CaMnCuGe2 (space group I-4m2); ML-r2SCAN; plasma frequency 3.4 eV
Na6Li2MnO6 (space group R-3); ML-r2SCAN; elastic shear modulus 43 GPa
ScNi2 on Ge(111); ML-r2SCAN; areal energy density of the interface 0.0 J m-2
dimagnesium titanate (space group Pnma), Li_Mg; ML-r2SCAN with HSE06 band edges (remark: further charges may be stable); (1-/0) level relative to the valence band maximum 1.4 eV
β-Al0.25In0.25Ga1.5O3/β-Al0.75In0.5Ga0.75O3 on β-In0.25Ga1.75O3(010); an ML model of a dielectric-dependent hybrid + spin-orbit coupling (remark: this method failed a lab check); conduction band step from the first layer to the second layer 0.0 eV
La2ClNiO2Te2 (space group P-4m2); ML-r2SCAN (remark: without LO-TO splitting); highest optical phonon frequency at Γ 416 cm-1
Li4Fe3GaO8 (space group R-3m); ML-HSE06; ε∞ 4.3
KNdPdO3 (space group C2/m); ML-r2SCAN; total (electronic + ionic) dielectric constant 13